ML estimates

ML-r2SCAN+rVV10 gives rhombohedral Y2RhSi (R3m, #160) a reflectance (550 nm) of 47.6 %. ML-r2SCAN meta-GGA predicts that tetragonal Mg2Ti4Ni9As3 (P4/mmm, #123) has an absorption of a small sphere in water (700 to 1350 nm) of 5.15 μm²/μm³. ML-r2SCAN+rVV10 gives HfTeSe (P3m1) a reflectance (450 nm) of 25.9 %. ML-r2SCAN meta-GGA predicts that orthorhombic W2Nb5Ir (Pna2_1, #33) has a daylight through a 10 nm film of 13.9 %.